# Learned estimates of DFT results for real and hypothetical materials

La14Al14Ag12Au3 (P-6m2); ML-r2SCAN; formation energy per atom: -0.48 eV/atom